Machine-learning estimates, not calculations

formula	space group	system	theory	remark	result
hafnon, HfSiO4	-	Ti-on-Hf substitution directly beside Cl on the O sublattice	surrogate HSE06	-	binding energy of the neutral pair 3.73 eV
diamond	-	Sn_C-N_i complex	ML-HSE06	-	energy lowering upon pairing, Sn_C(0) + N_i(+1) → Sn_C–N_i(+1) 1.13 eV
2H-WSe2	-	Sr at a site normally held by W paired with substitutional S on the Se site at nearest-neighbour distance	estimated HSE06	-	binding energy evaluated at mid-gap 0.46 eV
wurtzite GaN	P63mc	complex of Y in place of one Ga atom and a F_i interstitial	estimated HSE06	-	binding energy for E_F pinned at mid-gap 0.76 eV
bixbyite Y2O3	-	extra, interstitial Co atom beside a vacancy on the O site	ML-predicted HSE06	-	binding energy for all-neutral constituents 0.67 eV
diamond cubic Si	Fd-3m	Se on Si's site next to interstitial Li	estimated HSE06	shallow levels aren't counted	transition level above valence band (+1/0) 1.09 eV
2H-MoS2	P63/mmc	vacancy on the S site next to a Cr interstitial	ML-HSE06	-	neutral binding energy 2.97 eV
zinc-blende ZnTe	-	complex of substitutional Zr on the Zn sublattice and a F interstitial	surrogate HSE06	shallow levels aren't counted	transition level above valence band (+1/-1) 1.61 eV
Ga2O3	-	C interstitial in charge state +2, β-phase	estimated r2SCAN	-	hopping barrier for long-range diffusion 1.32 eV
GeO2	P3121	Mn migration by the interstitial mechanism, α-quartz, charge 0	estimated r2SCAN	-	migration enthalpy 0.3 eV
monoclinic ZrO2	P21/c	interstitial H atom and a single In atom replacing Zr side by side	ML-predicted HSE06	shallow levels aren't counted	energy of the 0/-2 transition above the valence band top 4.27 eV
Y3Al5O12	Ia-3d	C_O bound to a nearest-neighbour O vacancy in the 0 charge state, garnet	ML-estimated HSE06	-	migration energy 1.84 eV
Cu2O	Pn-3m	diffusing Br interstitials in the +3 charge state, cuprite	surrogate HSE06	-	diffusion barrier 0.91 eV
crystalline InGaZnO4, with Ga and Zn ordered in rows	-	1NN complex of substitutional Al on the In site with Ga at a site normally held by Zn	surrogate HSE06	-	association energy for Al_In(0) + Ga_Zn(+1) → Al_In–Ga_Zn(+1) 0.04 eV
h-BN	P63/mmc	complex of a vacancy on the B sublattice and K at an interstitial site at nearest-neighbour separation	ML-HSE06	shallow levels aren't counted	ε(+1/0) referenced to the valence band edge 0.17 eV
4H-SiC	-	complex of one O atom in place of a host C atom and one Na atom in place of a host C atom at nearest-neighbour separation	surrogate HSE06	-	binding energy (attraction positive) for Na_C(0) + O_C(+2) → Na_C–O_C(+2) 1.67 eV
germanium	-	first-neighbour pair formed by the Li interstitial and an interstitial F atom	estimated HSE06	-	binding energy of the 0 complex 0.55 eV
monoclinic HfO2	-	single Cu interstitial and Mo at a site normally held by Hf side by side	ML-estimated HSE06	-	pair binding energy at total charge 0 0.77 eV
HfZrO4	-	Cr_i(+1), ordered ferroelectric	ML-HSE06	-	hopping barrier for long-range diffusion 2.21 eV
sapphire (Al2O3)	-	H atom at an interstitial site beside Sn on the Al site	ML-estimated HSE06	shallow levels aren't counted	transition level above valence band (+2/0) 4.45 eV
wurtzite AlN	-	Zn-on-Al substitution as a nearest neighbour of one C atom in an interstitial position	estimated HSE06	shallow levels aren't counted	ε(+1/0) − E_V 2.41 eV
Si2N2O	Cmc21	single F interstitial directly beside Mg at a site normally held by Si	ML-predicted HSE06	shallow levels aren't counted	position of the +1/0 level above the VBM 0.74 eV
ZnS	F-43m	vacancy-assisted Hf on Zn sites (with V_Zn) with charge 0, zinc-blende	ML-r2SCAN	-	energy barrier for diffusion (excluding formation) 1.68 eV
rutile SnO2	-	Cl_O-Ta_Sn pair	ML-estimated HSE06	-	binding energy in the neutral charge state -0.48 eV
rutile TiO2	-	S substituting for O next to Ag occupying one Ti site	estimated HSE06	shallow levels aren't counted	transition level below conduction band (+1/-1) 1.81 eV
hexagonal La2O3	P-3m1	nearest-neighbour configuration of Si occupying one O site and a single C atom replacing O	ML-predicted HSE06	-	binding energy when E_F lies at mid-gap 2.15 eV
zinc-blende GaP	-	Al at a site normally held by Ga and a single B atom replacing Ga side by side	ML-HSE06	-	binding energy (Fermi level at the conduction band's bottom) 0 eV
α-quartz SiO2	-	complex of a Fe_Si substitution and a F_i interstitial	ML-HSE06	-	binding energy (attraction positive) for Fe_Si(-1) + F_i(-1) → Fe_Si–F_i(-2) -0.86 eV
wurtzite ZnO	-	Cl on the O sublattice next to K at an interstitial site	ML-estimated HSE06	-	binding energy of the +2 complex -0.46 eV
zinc-blende BAs	-	arsenic on the boron site paired with a F_i interstitial	surrogate HSE06	-	Fermi-level-dependent binding energy at the valence band's top 0.47 eV
β-Si3N4	-	Ba_Si-V_N complex	ML-HSE06	shallow levels aren't counted	transition level for +2/+1 relative to the VBM 0.7 eV
bixbyite In2O3	-	O_i interstitial beside Nb at an In site	surrogate HSE06	-	pair binding energy at total charge +2 0.63 eV